Surrogate-model predictions

When R-3m PtCoO2(0001) on Im-3m W(111) is calculated with ML-r2SCAN+rVV10, the work of separation (WoS) is 6.55 J/m2.
When IrO2(110) on top of CuSbS2(001) is calculated with ML-r2SCAN+rVV10 (remark: this method failed a lab check: work of separation), the work of separation (WoS) is 1.38 J/m2.
We ran ML-r2SCAN+rVV10 on Cu(110) on top of PtSe2(0001) and found that its work of separation (WoS) is 1.35 J/m2.
We ran ML-r2SCAN+rVV10 on Pm-3m ScPd3(100) on P-3m1 CaI2(0001) (remark: this method failed a lab check: work of separation) and found that its work of separation (WoS) is 0.56 J/m2.
When Nb5B6(010) on top of WSi2(101) is calculated with ML-r2SCAN+rVV10, the work of separation (WoS) is 4.2 J/m2.
When ZrIr3(110) on top of Si(110) is calculated with ML-r2SCAN+rVV10 (remark: this method failed a lab check: work of separation), the work of separation (WoS) is 5.29 J/m2.
When Co2FeAl(100) on top of YB4(110) is calculated with ML-r2SCAN+rVV10, the work of separation (WoS) is 4.01 J/m2.
We ran ML-r2SCAN+rVV10 on YPt2(111) on top of Ti3AlC2(0001) and found that its work of separation (WoS) is 4.95 J/m2.
We ran ML-r2SCAN+rVV10 on FePt(100) on top of CaCd2Sb2(0001) (remark: this method failed a lab check: work of separation) and found that its work of separation (WoS) is 2.12 J/m2.
When ZrW2(111) on top of ZrRu(111) is calculated with ML-r2SCAN+rVV10, the work of separation (WoS) is 4.63 J/m2.
When PtTe2(0001) on top of FeNi3(110) is calculated with ML-r2SCAN+rVV10, the work of separation (WoS) is 2.19 J/m2.
We ran ML-r2SCAN+rVV10 on YRh2(111) on top of CoSi2(110) and found that its work of separation (WoS) is 3.42 J/m2.
When YB6(110) on top of NdTe(100) is calculated with ML-r2SCAN+rVV10, the work of separation (WoS) is 1.58 J/m2.
When CaTi2O4(001) on top of AlN(10-10) is calculated with ML-r2SCAN+rVV10 (remark: this method failed a lab check: work of separation), the work of separation (WoS) is 3.14 J/m2.
We ran ML-r2SCAN+rVV10 on the ZnTiO3(10−14) (ilmenite type)–AgMg(110) interface (remark: this method failed a lab check: a work of adhesion's change between two substrates) and found that its interfacial cleavage energy is 1.11 J/m2.
We ran ML-r2SCAN+rVV10 on VP(10-10) on top of Ca3PN(110) (remark: this method failed a lab check: work of separation) and found that its work of separation (WoS) is 0.93 J/m2.
We ran ML-r2SCAN+rVV10 on Ti2O(0001) on top of HgIn(10-14) and found that its work of separation (WoS) is 2.66 J/m2.
We ran ML-r2SCAN+rVV10 on I4/mmm Rb2CaH4(001) on P-4m2 InGaP2(001) [zincblende (100)] and found that its work of separation (WoS) is 0.61 J/m2.
We ran ML-r2SCAN+rVV10 on Ba3TiS5(001) on top of NbRuSb(100) and found that its work of separation (WoS) is 1.12 J/m2.
When PrCd(100) on top of Ti3AlC2(0001) is calculated with ML-r2SCAN+rVV10, the work of separation (WoS) is 2.66 J/m2.
We ran ML-r2SCAN+rVV10 on SrCl2(111) on top of TeO3(0001) and found that its work of separation (WoS) is 0.83 J/m2.
We ran ML-r2SCAN+rVV10 on AuSn4(110) on top of Nb(100) and found that its work of separation (WoS) is 3.28 J/m2.
We ran ML-r2SCAN+rVV10 on TaMoN(001) on top of Pd2Ge(10-10) and found that its work of separation (WoS) is 2.09 J/m2.
When Pbcn Rh2S3(010) on F-43m InAs(110) is calculated with ML-r2SCAN+rVV10, the work of separation (WoS) is 1.24 J/m2.